SrZnOS in P63mc, (10-10) surface, from the bulk band edges by ML-hybrid DFT (HSE06) => E_vac − E_VBM 5.77 eV
PrHo3O6 in P21/m, (001) surface, from the bulk band edges by ML-DFT (r2SCAN) (remark: 4f levels left out) => E_vac − E_VBM 5.32 eV
RaSrMgSb2 in Cmc21, (010) surface, from the bulk band edges by ML-hybrid DFT (HSE06) => E_vac − E_VBM 2.89 eV
Na2Zn2FeH8 in Pbam, (010) surface, from the bulk band edges by ML-DFT (r2SCAN) => E_vac − E_VBM 4.29 eV
rhombohedral Na2GdYSe4 (sodium gadolinium yttrium selenide) in R-3m, no. 166, (01-15) facet, from the bulk band edges by ML-hybrid DFT (HSE06) => E_vac − E_VBM 5.49 eV
orthorhombic Sr5Se4O (105) surface in Immm, no. 71, from the bulk band edges by ML-hybrid DFT (HSE06) => E_vac − E_VBM 4.77 eV
orthorhombic BaLaLiSe2S (130) surface in Cmcm, no. 63, from the bulk band edges by ML-r2SCAN+rVV10 => E_vac − E_VBM 4.75 eV
orthorhombic FeNi9AsO17 (113) surface in Amm2, no. 38, from the bulk band edges by ML-DFT (r2SCAN) => E_vac − E_VBM 6.08 eV
triclinic Mn2Sb3MoO14 (01-1) surface in P1, no. 1, from the bulk band edges by ML-r2SCAN+U => E_vac − E_VBM 7.74 eV
orthorhombic Ba3Zn4O7 (barium zinc oxide) in Immm, no. 71, (001) facet, from the bulk band edges by ML-hybrid DFT (HSE06) => E_vac − E_VBM 3.67 eV
tetragonal Ba2Y2Cu2Ti2O11 (101) surface in P4/mmm, no. 123, from the bulk band edges by ML-DFT (r2SCAN) => E_vac − E_VBM 4.32 eV
double perovskite Ca2ZnWO6 (001) surface, from the bulk band edges by ML-hybrid DFT (HSE06) => E_vac − E_VBM 5.73 eV
ErFeO3 orthoferrite (001) surface, from the bulk band edges by ML-r2SCAN+U (remark: 4f levels left out) => E_vac − E_VBM 5.69 eV
Ca2Cu3Si2AgSe8 in P-1, (1-11) surface, from the bulk band edges by ML-hybrid DFT (HSE06) => E_vac − E_VBM 5.56 eV
tetragonal Ra3Ti2O7 (radium titanium oxide) in I4/mmm, no. 139, (105) facet, from the bulk band edges by ML-DFT (r2SCAN) => E_vac − E_VBM 4.64 eV
Cr2(SO4)3 in P21/c, (111) surface, from the bulk band edges by ML-hybrid DFT (HSE06) => E_vac − E_VBM 9.11 eV
triclinic C28H28Br2Cd2Gd4O10 (011) surface in P-1, no. 2, from the bulk band edges by ML-r2SCAN+rVV10 => E_vac − E_VBM 6.26 eV
monoclinic Zn3Al4Cr2O12 (zinc aluminum chromium oxide) in C2/m, no. 12, (100) facet, from the bulk band edges by ML-r2SCAN+U => E_vac − E_VBM 5.65 eV
CaPt5O11 in Pnma, (100) surface, from the bulk band edges by ML-hybrid DFT (HSE06) => E_vac − E_VBM 6.51 eV
tetragonal Mn3Al2O6 (manganese aluminum oxide) in I4/mmm, no. 139, (101) facet, from the bulk band edges by ML-hybrid DFT (HSE06) => E_vac − E_VBM 5.03 eV
hexagonal Y3CuSiSe7 (11-20) surface in P6_3, no. 173, from the bulk band edges by ML-hybrid DFT (HSE06) => E_vac − E_VBM 4.98 eV
Pb2ZnO2Br2 in C2/m, (201) surface, from the bulk band edges by ML-DFT (r2SCAN) => E_vac − E_VBM 6.09 eV
rhombohedral LiRh(CO3)2 (10-10) surface in R-3, no. 148, from the bulk band edges by ML-hybrid DFT (HSE06) => E_vac − E_VBM 8.09 eV
Cd3SeS2 in Fdd2, (010) surface, from the bulk band edges by ML-hybrid DFT (HSE06) => E_vac − E_VBM 6.56 eV
orthorhombic scandium vanadate (ScVO4) in Cmcm, no. 63, (001) facet, from the bulk band edges by ML-hybrid DFT (HSE06) => E_vac − E_VBM 7.49 eV
tetragonal Pr4C6S7O23 (110) surface in I4/m, no. 87, from the bulk band edges by ML-hybrid DFT (HSE06) (remark: 4f levels left out) => E_vac − E_VBM 7.41 eV
tetragonal magnesium silicon arsenide (MgSiAs2) in I-42d, no. 122, (110) facet, from the bulk band edges by ML-hybrid DFT (HSE06) => E_vac − E_VBM 5.49 eV
orthorhombic AgCu2AsS4 (010) surface in Pmn2_1, no. 31, from the bulk band edges by ML-hybrid DFT (HSE06) => E_vac − E_VBM 5.75 eV
monoclinic HfTiSnO6 (hafnium titanium tin oxide) in P2_1/c, no. 14, (100) facet, from the bulk band edges by ML-hybrid DFT (HSE06) => E_vac − E_VBM 8.84 eV
orthorhombic YAlN2 (yttrium aluminum nitride) in Pna2_1, no. 33, (110) facet, from the bulk band edges by ML-hybrid DFT (HSE06) => E_vac − E_VBM 3.94 eV
monoclinic AsSe2 (310) surface in C2/m, no. 12, from the bulk band edges by ML-r2SCAN+rVV10 => E_vac − E_VBM 5.22 eV
cubic FeSc3O6 (iron scandium oxide) in Ia-3, no. 206, (111) facet, from the bulk band edges by ML-hybrid DFT (HSE06) => E_vac − E_VBM 7.23 eV